Rough figures, taken from calculations and perturbed at random

[approximate HSE06] monoclinic HfO2 (space group P21/c), C_O-Cu_i pair (remark: C_O–Cu_i(+7) may not be converged; C_O–Cu_i(+5) may not be converged; a level of C_O–Cu_i may be missing): thermodynamic charge transition level (+7/+5) from the valence band = 1.94 eV